Estimates, from a fitted model

For each compound: ML-estimated fundamental gap [eV]; ML-estimated bulk modulus [GPa]; ML-estimated energy of formation [eV/atom]
K₁.₈Na₀.₂Mo₂Se₂O₁₁ is 3.28, 33, -1.69
lanthanum zinc antimonide (LaZn₃Sb₃) is 0.07, 54, -0.49
F2 Mn4 O9 Sn2 is 2.04, 140, -2.10
gallium bismuth sulfide (GaBiS₃) is 1.83, 36, -0.60
potassium tantalum niobium sulfide (K₆Ta₁.₆₇Nb₂.₃₃S₂₂) is 1.94, 20, -0.99
lithium lanthanum oxide (LiLaO₂) is 5.34, 100, -3.13
Ge1 K1 S6 Si1 Tb1 is 3.02, 32, -1.29
SiO₀.₂Se₁.₈ is 2.68, 16, -0.77
Co₀.₉₈Mn₀.₀₂Ta₂O₅.₈₅N₀.₁ is 3.06, 210, -2.68
KAs₀.₆P₀.₄O₃ is 5.15, 30, -2.14
potassium erbium ytterbium oxide (KEr₀.₉Yb₀.₁O₂) is 5.26, 90, -3.14
Ag2 F2 O6 Te2 Zr1 is 3.07, 48, -1.78
S5 Sb2 Tl4 is 1.72, 20, -0.36
Cu₃Na₀.₉₆Li₀.₀₄Sn₂O₆ (C2/c, No. 15) is 2.23, 110, -1.40
As6 Cu7 O24 Sr2 is 2.53, 73, -1.52
calcium cadmium selenide (CaCdSe₂) is 2.63, 54, -1.46
Ga1 Rh1 Te1 is 0.87, 100, -0.60
zinc oxide (Zn₃O₄) is 2.96, 150, -1.50
Zn₀.₈₅S₀.₄₆Ga₀.₅₄As₀.₁₅ is 1.60, 63, -0.52
Na2Sc2Co2SiSe5 is 0.93, 43, -1.15
Cu3Sb0.1As0.9S4 is 1.26, 79, -0.24
Ga₁.₃₇Sb₀.₆₃Te₀.₀₆ is 0.63, 54, -0.12
calcium indium gallium selenide (CaInGaSe₄) is 2.46, 34, -1.12
magnesium zirconium niobium sulfide (MgZrNb₂S₈) is 1.23, 54, -1.31